# ML estimates for materials that may not exist (not calculations)

[ML-r2SCAN+rVV10] bilayer (ClO)2SeO4 (remark: this method failed a lab check): separation energy per unit area = 0.20 J/m^2
[ML-r2SCAN+rVV10] Sb4F16P2O7 (C2/c, No. 15): hole mass = 27 m₀
[ML-r2SCAN+rVV10] DyMg2O2(BO3) (Pbam), (201) surface (remark: 4f levels left out): IP = 5.5 eV
[ML-HSE06] TiSr4N4 (P2_1/c, No. 14), (001) facet, from the bulk band edges: IP = 2.1 eV
[an ML model of a learned potential] amorphous 52.8MgO–43.5SiO2–3.6Ta2O5 (mol%): mass per unit volume = 3.2 g/cm3
[ML-r2SCAN] ordered Ba0.75Sr0.25Mg (P4/mmm, No. 123), (102) facet: work function = 2.7 eV
[ML-r2SCAN with HSE06 band edges] VRh on top of CdS (0001) (remark: this method failed a lab check): electron Schottky barrier = 0.0 eV
[ML-r2SCAN] CaAlO(LaO3) (Ccc2): εs = 22